{"compound": "Ia3̄ La₂O₃ (110) with an I4̄2d CuGaS₂ (110) overlayer", "method": "ML-r²SCAN+rVV10 with HSE06 band edges", "valence band lineup (CuGaS₂ measured from La₂O₃) [eV]": 2.03}
{"compound": "Pnma CuSbS₂ (001) with a P4/nmm SmSF (001) overlayer, coincidence cell 2", "method": "ML-r²SCAN+rVV10 with HSE06 band edges", "remark": "4f levels left out", "valence band lineup (SmSF measured from CuSbS₂) [eV]": -1.10}